Machine-learning estimates for possibly hypothetical materials (not simulated directly).

crystal, space group, method, remark, result
tetragonal Al6 Co3 In1 Zr3, I4/mmm, ML-DFT (r2SCAN), -, predicted band gap 0.00 eV
ML BiOBr/As(0001), -, ML-r2SCAN+rVV10 with HSE06 band edges, this method failed a lab check, electron barrier -0.14 eV